Values estimated by a neural network for known or invented materials

Calculations on BeSiAs2 in Pmc21 with ML-HSE06+D3 yield an electronic dielectric constant of 9.3.
With ML-r²SCAN, we obtain for tetragonal MoSr2O5 in P4_2/mcm a static dielectric constant κ of 13.3.
Calculations on the (111) face of orthorhombic Fe8Sb7AsS32 in Ibca with ML-r²SCAN yield a γ_surf of 0.33 J/m^2.
With ML-r2SCAN+rVV10, we obtain for LaInSe3 in Pnma a directionally averaged lattice thermal conductivity κl at 300 K for a monoisotopic composition (Peierls–Boltzmann equation, r2SCAN) of 1.50 W/m·K.
Calculations on the ZrSiSe–monolayer BiOCl interface with ML-r2SCAN+rVV10 with HSE06 band edges (remark: this method failed a lab check) yield an Ec − EF at the interface of 0.22 eV.
Calculations on cubic CuLi2Ge in F-43m with ML-r2SCAN+rVV10 yield an enthalpy of formation of -0.31 eV atom⁻¹.
Calculations on orthorhombic Al12Mo in Immm with ML-LDA yield an enthalpy of formation of -0.09 eV atom⁻¹.
Calculations on Al0.8125Ga0.1875P/Al0.6875Ga0.3125P on InP(001) with ML-HSE06 + SOC (remark: this method failed a lab check) yield a CBO (Al0.6875Ga0.3125P relative to Al0.8125Ga0.1875P) of 0.04 eV.
With an ML model of a dielectric-dependent hybrid + SOC, we obtain for the junction between β-Al0.5In0.25Ga1.25O3 and β-(In0.25Ga0.75)2O3, strained to β-Ga2O3 (010) (remark: this method failed a lab check) a CBO (β-In0.5Ga1.5O3 relative to β-Al0.5In0.25Ga1.25O3) of -0.72 eV.
With ML-HSE06, we obtain for cubic Bi6Ga2V2Te6O29 in Fd-3 an estimated band gap of 3.34 eV.
Calculations on a Cu-site vacancy in monoclinic Cu4KPS4 in P2_1 (optimal growth conditions for forming the defect) with ML-r2SCAN with HSE06 band edges (remark: further charges may be stable) yield a defect formation energy E^f for a mid-gap Fermi level of -0.21 eV.
Calculations on amorphous Ge56In10Te34 with ML-r2SCAN+rVV10 (remark: a learned potential made the glass) yield a formation energy E_f of 0.04 eV atom⁻¹.
With ML-HSE06, we obtain for Zn incorporated on the In sublattice in orthorhombic ordered In0.5Al0.5N in Pna2_1 (remark: further charges may be stable) an ε(0/-1) − Ev of 0.55 eV.
With ML-r2SCAN, from the Fermi surface, we obtain for orthorhombic NiCaSb in Pnma an average plasma frequency of 3.40 eV.
Calculations on a-Al0.6Na0.24Ti0.16O1.34 with ML-r2SCAN with HSE06's shift (remark: a learned potential made the glass; this method failed a lab check) yield an estimated Eg (Tauc) of 4.68 eV.
With ML-r2SCAN, quasi-harmonic to first order, we obtain for cubic HgPt4Cu in F-43m a mean linear thermal expansion coefficient at 300 K from r2SCAN of 12.6 ×10⁻⁶ K⁻¹.
Calculations on a-Si0.42Al0.31La0.27OxNy (N/(N+O) = 0.37) with ML-HSE06 (remark: a learned potential made the glass) yield an estimated band gap including tail states of 4.09 eV.
Calculations on the CoAl/Ge (111) interface with ML-r²SCAN yield an interface energy of 1.21 J/m^2.
With ML-r2SCAN+rVV10, we obtain for amorphous Te63La22Co15 oxide (remark: a learned potential made the glass) a formation energy E_f of -1.76 eV atom⁻¹.
With ML-r2SCAN+U+rVV10, we obtain for trigonal ZrLaSbO6 in P312 a shear modulus of elasticity of 56 GPa.
With ML-r²SCAN, we obtain for the Er5Si3/InGaAs2 (001) interface an interface energy of -1.05 J/m^2.
With ML-r2SCAN+rVV10, we obtain for bilayer CrSbSe4 (remark: this method failed a lab check) a work of adhesion of 0.304 J/m^2.
With ML-RPBE, we obtain for the (210) surface of Cu3WO6 in Pa-3 a DFT-RPBE H2O adsorption energy of -0.68 eV.
Calculations on orthorhombic CoB (001)/cubic ZnS (110) with ML-r2SCAN+rVV10 with HSE06 band edges (remark: this method failed a lab check) yield an Ec − EF at the interface of 1.40 eV.